Machine-learning estimates for real and hypothetical materials:

[ML-r2SCAN] Au4CrU [Pbam, #55], neutral V_Au center, Au-rich: ΔEf = 1.2 eV
[ML-r2SCAN] ZnMn [P4/mmm, #123], neutral V_Mn center, Mn-rich: ΔEf = 1.2 eV